Surrogate-model predictions for known or invented materials (not calculations):

rhombohedral BiGaO3 (#160), (11-20) surface | ML-r2SCAN | predicted surface band gap 3.01 eV
orthorhombic HgBe2S3 (#36), (0 1 0) surface | ML-r2SCAN+rVV10 | predicted surface band gap 2.42 eV
orthorhombic Cd3MgO4 (#31), (0 1 0) surface | ML-r2SCAN | predicted surface band gap 0.63 eV
Ba2CaZr6O6N6 (R-3), (0001) surface | ML-r2SCAN | predicted surface band gap 1.67 eV